# Surrogate-model predictions for known or invented materials

an ML model of the study of a defect (r2SCAN, against HSE06's band edges) gives interstitial F in In$_{4}$GeS$_{4}$ (Pa-3, No. 205) (remark: further charges may be stable) a defect's formation energy in mid-gap, under the growth that favours it of 0.76 eV.
ML-r2SCAN with HSE06 band edges predicts that an O dopant on a Sb site in ThRhSb (F-43m, No. 216) (defect formation energy minimized over growth conditions) (remark: further charges may be stable) has a formation energy with Fermi level in mid gap of 4.22 eV.
ML-r2SCAN+rVV10 with HSE06 band edges predicts that a Li dopant on a Ca site in calcium selenide (Fm-3m, No. 225) (defect formation energy minimized over growth conditions) (remark: further charges may be stable) has a formation energy with Fermi level in mid gap of -0.03 eV.
ML-r2SCAN with HSE06 band edges predicts that Si on Ga's site in Ba2MgGa2P4 (C2/m) (in the growth that favours it most) (remark: further charges may be stable) has a formation energy with Fermi level in mid gap of 0.32 eV.
ML-r2SCAN with HSE06 band edges predicts that antisite S on the Se sublattice in CuInSeS (I2$_{1}$2$_{1}$2$_{1}$, No. 24) (defect formation energy minimized over growth conditions) (remark: further charges may be stable) has a formation energy with Fermi level in mid gap of -0.03 eV.
ML-r2SCAN with HSE06 band edges predicts that a P dopant on an As site in Ta$_{4}$Co$_{5}$As$_{5}$ (I-4, No. 82) (defect formation energy minimized over growth conditions) (remark: further charges may be stable) has a formation energy with Fermi level in mid gap of 0.39 eV.
ML-r2SCAN with HSE06 band edges gives Y vacancy in YTiTaO6 (Pna21) (in the growth that favours it most) (remark: further charges may be stable) a formation energy with Fermi level in mid gap of 2.24 eV.
ML-r2SCAN+rVV10 with HSE06 band edges gives a Sn dopant on an As site in arsenic telluride (Pnma, No. 62) (defect formation energy minimized over growth conditions) (remark: further charges may be stable) a formation energy with Fermi level in mid gap of 0.31 eV.
ML-r2SCAN with HSE06 band edges predicts that interstitial F in KAsF6 (R-3) (in the growth that favours it most) (remark: further charges may be stable) has a formation energy with Fermi level in mid gap of 1.86 eV.
an ML model of the study of a defect (r2SCAN, against HSE06's band edges) gives a Si dopant on a P site in ordered In$_{0.5}$Al$_{0.5}$P (P-4m2, No. 115) (remark: further charges may be stable) a defect's formation energy in mid-gap, under the growth that favours it of 1.25 eV.
ML-r2SCAN with HSE06 band edges predicts that a B dopant on a C site in C$_{24}$H$_{38}$Si$_{2}$ (P-1, No. 2) (defect formation energy minimized over growth conditions) (remark: further charges may be stable) has a formation energy with Fermi level in mid gap of 2.03 eV.
an ML model of the study of a defect (r2SCAN, against HSE06's band edges) gives interstitial H in KLaSiSe$_{4}$ (P2$_{1}$, No. 4) (remark: further charges may be stable) a defect's formation energy in mid-gap, under the growth that favours it of 1.65 eV.
ML-r2SCAN+rVV10 with HSE06 band edges predicts that a S vacancy in thallium indium disulfide (P6$_{3}$/mmc, No. 194) (defect formation energy minimized over growth conditions) (remark: further charges may be stable) has a formation energy with Fermi level in mid gap of 0.76 eV.
ML-r2SCAN with HSE06 band edges predicts that Zr on Sc's site in BaLa2Sc2O7 (P42/mnm) (in the growth that favours it most) (remark: further charges may be stable) has a formation energy with Fermi level in mid gap of -1.39 eV.
an ML model of the study of a defect (r2SCAN, against HSE06's band edges) gives interstitial C in BiNbO4 (P-1) (remark: further charges may be stable) a defect's formation energy in mid-gap, under the growth that favours it of 1.38 eV.
ML-r2SCAN with HSE06 band edges predicts that Yb on Na's site in NaSbS2 (C2/c) (in the growth that favours it most) (remark: further charges may be stable) has a formation energy with Fermi level in mid gap of 0.53 eV.
an ML model of the study of a defect (r2SCAN+rVV10, against HSE06's band edges, with one trapped carrier's self-interaction removed) gives a Mg dopant on an Al site in Al$_{4}$Sb$_{2}$Te$_{2}$Se (Cc, No. 9) (remark: further charges may be stable) a defect's formation energy in mid-gap, under the growth that favours it of 0.66 eV.
ML-r2SCAN with HSE06 band edges predicts that a La dopant on an O site in CeTh$_{7}$O$_{16}$ (Fmmm, No. 69) (defect formation energy minimized over growth conditions) (remark: further charges may be stable) has a formation energy with Fermi level in mid gap of 2.46 eV.
ML-r2SCAN with HSE06 band edges predicts that a Li dopant on a Sr site in CaFe2O4-type strontium indate (defect formation energy minimized over growth conditions) (remark: further charges may be stable) has a formation energy with Fermi level in mid gap of 1.18 eV.
ML-r2SCAN+rVV10 with HSE06 band edges gives a Mg dopant on a Be site in Cd$_{3}$BeTe$_{4}$ (P-43m, No. 215) (defect formation energy minimized over growth conditions) (remark: further charges may be stable) a formation energy with Fermi level in mid gap of -0.08 eV.
ML-r2SCAN with HSE06 band edges gives an O vacancy in YTiSbO$_{6}$ (P-31c, No. 163) (defect formation energy minimized over growth conditions) (remark: further charges may be stable) a formation energy with Fermi level in mid gap of 1.26 eV.
ML-r2SCAN with HSE06 band edges gives a Br dopant on a Se site in copper gallium diselenide (I-42d, No. 122) (defect formation energy minimized over growth conditions) (remark: further charges may be stable) a formation energy with Fermi level in mid gap of 0.96 eV.
ML-r2SCAN with HSE06 band edges gives a F dopant on a S site in Cu$_{2}$HgGeS$_{4}$ (Pmn2$_{1}$, No. 31) (defect formation energy minimized over growth conditions) (remark: further charges may be stable) a formation energy with Fermi level in mid gap of 0.90 eV.